Estimated by a model fitted to DFT

ScB₂(101̄1) (P6/mmm)/CoGa₃(111) (P4₂/mnm) was studied in ML-estimated r2SCAN+rVV10, where its work of separation (WoS) equals 2.47 J/m2.
Within ML-estimated r2SCAN+rVV10, ZrRu(111) (Pm3̄m)/RbDyO₂(101̄4) (R3̄m) (remark: this method failed a lab check: work of separation) is found to have a work of separation (WoS) of 1.62 J/m2.
Within ML-estimated r2SCAN+rVV10, LiGa(110) (Fd3̄m)/Sr₂Nb₅O₉(001) (P4/mmm) is found to have a work of separation (WoS) of 1.22 J/m2.
Within ML-estimated r2SCAN+rVV10, I4/mmm MoSi2(101) on P21212 Pd7Se4(110) is found to have a work of separation (WoS) of 2.84 J/m2.
Within ML-estimated r2SCAN+rVV10, P63mc MoN(11-20) on Pnma SrZnO2(001) (remark: this method failed a lab check: work of separation) is found to have a work of separation (WoS) of 2.04 J/m2.
Within ML-estimated r2SCAN+rVV10, C2/m TaSb2(001) on Pa-3 PdSb2(110) is found to have a work of separation (WoS) of 2.29 J/m2.
Within ML-estimated r2SCAN+rVV10, Ti₃Ge(110) (I4̄)/Au(110) (Fm3̄m) is found to have a work of separation (WoS) of 3.18 J/m2.
Within ML-estimated r2SCAN+rVV10, Bi(0001) (R3̄m)/CuS(0001) (P6₃/mmc) is found to have a work of separation (WoS) of 0.67 J/m2.